# Properties predicted by machine learning (not calculations)

We ran ML-GW (G0W0@r2SCAN) on Bi2O2(CrO4) in C2/c and found that its predicted lowest direct bandgap including spin-orbit interaction is 3.0 eV.

When Si3SnS2O2 in Pmn21 is calculated with ML-r2SCAN+rVV10, the predicted lowest direct bandgap including spin-orbit interaction is 2.3 eV.

We ran ML-hybrid DFT (HSE06) on CuHgScTe3 in Cm and found that its predicted lowest direct bandgap including spin-orbit interaction is 0.9 eV.

When TlSr2InO5 in Ima2 is calculated with ML-DFT (r2SCAN), the predicted lowest direct bandgap including spin-orbit interaction is 1.0 eV.

When Bi2Pb2S5 in P-3m1 is calculated with ML-r2SCAN+rVV10, the predicted lowest direct bandgap including spin-orbit interaction is 0.4 eV.

When ZnGaON in Pca21 is calculated with ML-GW (G0W0@r2SCAN), the predicted lowest direct bandgap including spin-orbit interaction is 2.9 eV.

When Sr4Ce3O10 in I4/mmm is calculated with ML-hybrid DFT (HSE06), the predicted lowest direct bandgap including spin-orbit interaction is 4.0 eV.

We ran ML-r2SCAN+rVV10 on C6H4BrHgPO2 in C2/c and found that its predicted lowest direct bandgap including spin-orbit interaction is 3.1 eV.

We ran ML-hybrid DFT (HSE06) on Y(OH)2Cl in P21/m and found that its predicted lowest direct bandgap including spin-orbit interaction is 6.3 eV.

When RbTl2InSe3 in P21/m is calculated with ML-r2SCAN+rVV10, the predicted lowest direct bandgap including spin-orbit interaction is 1.5 eV.

We ran ML-hybrid DFT (HSE06) on SrSbAsO6 in P-31c and found that its predicted lowest direct bandgap including spin-orbit interaction is 5.2 eV.

When Rb3InBi2 in Ibam is calculated with ML-r2SCAN+rVV10, the predicted lowest direct bandgap including spin-orbit interaction is 0.1 eV.

We ran ML-r2SCAN+rVV10 on B12H9ClN4Pt in R3 and found that its predicted lowest direct bandgap including spin-orbit interaction is 2.3 eV.

When Cs2CeS3 in Cmcm is calculated with ML-hybrid DFT (HSE06), the predicted lowest direct bandgap including spin-orbit interaction is 2.1 eV.

When Zr3O3N2 in R-3m is calculated with ML-DFT (r2SCAN), the predicted lowest direct bandgap including spin-orbit interaction is 3.2 eV.

We ran ML-hybrid DFT (HSE06) on Th3P2N2 in R-3m and found that its predicted lowest direct bandgap including spin-orbit interaction is 1.5 eV.